ML-r2SCAN with HSE06's shift gives melt-quenched amorphous BYSiOxNy (B:Y:Si = 44:43:13, O:N = 79:21) (remark: a learned potential made the glass; this method failed a lab check) an estimated Tauc optical gap of 4.9 eV.

ML-DFT (r2SCAN) predicts that melt-quenched amorphous Hf0.58Ta0.37La0.05O2.16 (remark: a learned potential made the glass) has a total dielectric constant (electronic + ionic) of 19.

ML-r2SCAN with HSE06 band edges predicts that a Sm atom occupying an Y lattice site in Y2Ho3In3O12 (#2) (growth conditions giving the lowest defect formation energy) (remark: further charges may be stable) has an E_form (EF at midgap) of 0.1 eV.

ML-r2SCAN+rVV10 with HSE06 band edges predicts that an orthorhombic Te2SO7(010)/tetragonal CdZnTe2(001) [zincblende (100)] stack has a valence band offset ΔEv (positive if lower in CdZnTe2) of -4.5 eV.

ML-DFT (r2SCAN) predicts that Sc3NbN4 (#156) has an electrical resistivity at 300 K of 49 μΩ·cm.

ML-DFT (r2SCAN) predicts that the LiCuInI3 (001) surface (#63) has an ionization energy of 5.3 eV.

ML-DFT (r2SCAN) predicts that BaAgZn (#187) has a Drude plasma frequency of 4.7 eV.

ML-r2SCAN+rVV10 gives melt-quenched amorphous Ge0.53Se0.32S0.15 (remark: a learned potential made the glass) a density (d) of 4.5 g/cm^3.

ML-DFT (r2SCAN) gives CaPdGa2 (#6) a Drude plasma frequency of 4.8 eV.

ML-DFT (r2SCAN) predicts that CaSi2O5 (#62) has an orientation-averaged linear expansion coefficient α(300 K) of 8 ppm/°C.

ML-DFT (r2SCAN) predicts that an amorphous SiO2/HfO2 stack with a layer of tantalum oxide at a cation areal density of 10.9×10¹⁴ cm⁻² (remark: a learned potential made the glass; this method failed a lab check; the HfO2 is largely crystalline) has a gate threshold voltage shift of -0.22 V.

ML-DFT (r2SCAN) gives HfMg3Zr2B18W3 (#65) an electrical resistivity at 300 K of 19 μΩ·cm.

ML-r2SCAN with HSE06 band edges gives ScGa on AlN(0001) (remark: this method failed a lab check) an n-type Schottky barrier of 2.5 eV.

ML-DFT-PBEsol predicts that the HfNbFeAu2N4 (010) surface (#8) has a work function φ of 4.4 eV.

ML-DFT (r2SCAN) predicts that AcCa5Au6 (#71) has a Drude plasma frequency of 4.9 eV.

ML-r2SCAN+rVV10 with HSE06 band edges gives the single-layer arsenene/Pb(111) interface (remark: this method failed a lab check) an n-type Schottky barrier of 0.6 eV.

ML-r2SCAN+rVV10 predicts that NiBi2As3 (#18) has an estimated Eg of 0.0 eV.

ML-DFT (r2SCAN) gives Pd3Zn2 (#65) an estimated Eg of 0.0 eV.

ML-r2SCAN+U+rVV10 gives Cs2RbSe2Br7 (#139) a CBM effective mass of 0.5 m_0.

ML-r2SCAN with HSE06 band edges gives Zr5Te4 on an InGaAs2(001) substrate (remark: this method failed a lab check) an n-type Schottky barrier of -0.1 eV.

ML-r2SCAN with HSE06 band edges predicts that the Cd vacancy in HgCd2S3 (#114) (remark: further charges may be stable) has a (0/-) CTL above the VBM of 0.8 eV.

ML-hybrid DFT (HSE06) gives an O atom occupying a S lattice site in Sb2S3 (#2) (remark: further charges may be stable) a (0/-) CTL above the VBM of 2.4 eV.

ML-r2SCAN+rVV10 predicts that the K6LiPb5Br18 (1-11) surface (#2) has a surface energy γ of 0.2 J m⁻².

ML-optB86b-vdW predicts that Li3PrSb2 (P-3m1) (remark: 4f levels left out) has an estimated Eg of 0.0 eV.

ML-r2SCAN+rVV10 with HSE06 band edges gives a cubic YNiBi(110)/tetragonal AlInAs2(100) [zincblende (110)] stack, lattice match 2 a valence band offset ΔEv (positive if lower in AlInAs2) of 1.0 eV.

ML-hybrid DFT (HSE06) gives the MgSiAs2 (113) surface (#33) (from the bulk band edges) an ionization energy of 5.5 eV.

ML-hybrid DFT (HSE06) predicts that La7Mn18CoO43 (#194) has an E_f of -2.4 eV/atom.

ML-DFT (r2SCAN) predicts that the (101) surface of Zr5TlAl2 (I4/mcm) has a surface energy γ of 1.8 J m⁻².

an ML model of a dielectric-dependent hybrid+SOC gives the junction between Ag0.5Na0.5SbO3 and BiScO3 on a (001) K0.5Ag0.5SbO3 substrate (remark: this method failed a lab check) a valence band offset ΔEv (positive if lower in BiScO3) of -0.3 eV.

ML-DFT (r2SCAN) gives a-Al2O3 with a Ga3Zr metal gate (remark: a learned potential made the glass) an ideal work of separation with unrelaxed surfaces of 0.8 J m⁻².

ML-r2SCAN+rVV10 predicts that HgZn4TeS4 (#119) has an E_f of -0.7 eV/atom.

ML-hybrid DFT (HSE06) predicts that melt-quenched amorphous As0.34Sb0.05Te0.56Se0.05 (remark: a learned potential made the glass) has an estimated Eg (without band tails) of 1.3 eV.